Within ML-r2SCAN with HSE06 band edges, La on Sr's site in Sr3Al2P4 (space group C2/c) (in the growth that favours it most) (remark: further charges may be stable) is found to have a formation energy with Fermi level in mid gap of 0.17 eV.
Mg on Al's site in Al2O3 (space group Pbcn) was studied in an ML model of the study of a defect (r2SCAN, against HSE06's band edges) (remark: further charges may be stable), where its defect's formation energy in mid-gap, under the growth that favours it equals 0.39 eV.
Ni on P's site in Sr9Si3NiP46 (space group Cm) (in the growth that favours it most) was studied in ML-r2SCAN with HSE06 band edges (remark: further charges may be stable), where its formation energy with Fermi level in mid gap equals 1.81 eV.
Ti substituting for Nb (Ti_Nb) in Pb3ZnNb2O9 (space group Cm, monoclinic) (in the growth regime where the defect forms most readily) was studied in ML-r2SCAN+rVV10 with HSE06 band edges (remark: further charges may be stable), where its formation energy with Fermi level in mid gap equals -0.57 eV.
Al vacancy in Al3GaN4 (space group Cc) (in the growth that favours it most) was studied in ML-r2SCAN with HSE06 band edges (remark: further charges may be stable), where its formation energy with Fermi level in mid gap equals 7.01 eV.
Within an ML model of the study of a defect (r2SCAN, against HSE06's band edges), Zn on Ge's site in Ag2GeS3 (space group Cmc21) (remark: further charges may be stable) is found to have a defect's formation energy in mid-gap, under the growth that favours it of 1.23 eV.
A vacant S site (Va_S) in SrIn2S4 (space group Fddd, orthorhombic) (in the growth regime where the defect forms most readily) was studied in ML-r2SCAN+rVV10 with HSE06 band edges (remark: further charges may be stable), where its formation energy with Fermi level in mid gap equals 1.32 eV.
C substituting for As (C_As) in Be3AlAsTe3 (space group P3m1, trigonal) (in the growth regime where the defect forms most readily) was studied in ML-r2SCAN+rVV10 with HSE06 band edges (remark: further charges may be stable), where its formation energy with Fermi level in mid gap equals 0.94 eV.
Within ML-r2SCAN with HSE06 band edges, a vacant Cu site (Va_Cu) in Sr5CuO6 (space group C2/m, monoclinic) (in the growth regime where the defect forms most readily) (remark: further charges may be stable) is found to have a formation energy with Fermi level in mid gap of 1.16 eV.
Na substituting for Ba (Na_Ba) in BaGaAlTe4 (space group P4/nbm, tetragonal) (in the growth regime where the defect forms most readily) was studied in ML-r2SCAN+rVV10 with HSE06 band edges (remark: further charges may be stable), where its formation energy with Fermi level in mid gap equals 0.44 eV.
Within ML-r2SCAN with HSE06 band edges, C on P's site in BeSnP2 (space group I-42d) (in the growth that favours it most) (remark: further charges may be stable) is found to have a formation energy with Fermi level in mid gap of 2.25 eV.
Within ML-r2SCAN with HSE06 band edges, Ca on Mg's site in CaMg(GeO3)2 (space group R-3) (in the growth that favours it most) (remark: further charges may be stable) is found to have a formation energy with Fermi level in mid gap of 1.00 eV.
A vacant Cd site (Va_Cd) in CdSi2P3 (space group Cc, monoclinic) (in the growth regime where the defect forms most readily) was studied in ML-r2SCAN with HSE06 band edges (remark: further charges may be stable), where its formation energy with Fermi level in mid gap equals 1.37 eV.
Within an ML model of the study of a defect (r2SCAN, against HSE06's band edges, with one trapped carrier's self-interaction removed), an interstitial H atom (H_i) in La3YO6 (space group R-3, rhombohedral) (remark: further charges may be stable) is found to have a defect's formation energy in mid-gap, under the growth that favours it of 0.80 eV.
Within ML-r2SCAN with HSE06 band edges, a vacant As site (Va_As) in FeAsS (space group P21/c, monoclinic) (in the growth regime where the defect forms most readily) (remark: further charges may be stable) is found to have a formation energy with Fermi level in mid gap of 2.28 eV.
Ir substituting for Si (Ir_Si) in SiC (space group R3m, rhombohedral) was studied in an ML model of the study of a defect (r2SCAN, against HSE06's band edges) (remark: further charges may be stable), where its defect's formation energy in mid-gap, under the growth that favours it equals 4.61 eV.
Within an ML model of the study of a defect (r2SCAN, against HSE06's band edges, with one trapped carrier's self-interaction removed), Sr substituting for Ag (Sr_Ag) in NaBaAgSiO4 (space group I-4, tetragonal) (remark: further charges may be stable) is found to have a defect's formation energy in mid-gap, under the growth that favours it of 1.47 eV.
Ta substituting for Al (Ta_Al) in AlAsO4 (space group P2/c, monoclinic) was studied in an ML model of the study of a defect (r2SCAN+rVV10, against HSE06's band edges, with one trapped carrier's self-interaction removed) (remark: further charges may be stable), where its defect's formation energy in mid-gap, under the growth that favours it equals 1.31 eV.
Within ML-r2SCAN+rVV10 with HSE06 band edges, a Be-on-Cd antisite defect (Be_Cd) in Ca3BeCd12Te16 (space group P212121, orthorhombic) (in the growth regime where the defect forms most readily) (remark: further charges may be stable) is found to have a formation energy with Fermi level in mid gap of 0.20 eV.
Within ML-r2SCAN with HSE06 band edges, interstitial Ga in HgGa2Se4 (space group I-4) (in the growth that favours it most) (remark: further charges may be stable) is found to have a formation energy with Fermi level in mid gap of 1.35 eV.
B substituting for Ta (B_Ta) in ordered LiTa0.25Nb0.75O3 (space group R3, rhombohedral) was studied in an ML model of the study of a defect (r2SCAN, against HSE06's band edges) (remark: further charges may be stable), where its defect's formation energy in mid-gap, under the growth that favours it equals 2.29 eV.
Within ML-r2SCAN with HSE06 band edges, a vacant Zn site (Va_Zn) in Cu2ZnSiS4 (space group I-42m, tetragonal) (in the growth regime where the defect forms most readily) (remark: further charges may be stable) is found to have a formation energy with Fermi level in mid gap of 0.14 eV.
Within ML-r2SCAN with HSE06 band edges, an interstitial Co atom (Co_i) in RhSbS3 (space group Pnma, orthorhombic) (in the growth regime where the defect forms most readily) (remark: further charges may be stable) is found to have a formation energy with Fermi level in mid gap of 1.56 eV.
Mg substituting for Ga (Mg_Ga) in phenakite-type LiGaSiO4 (in the growth regime where the defect forms most readily) was studied in ML-r2SCAN with HSE06 band edges (remark: further charges may be stable), where its formation energy with Fermi level in mid gap equals 0.71 eV.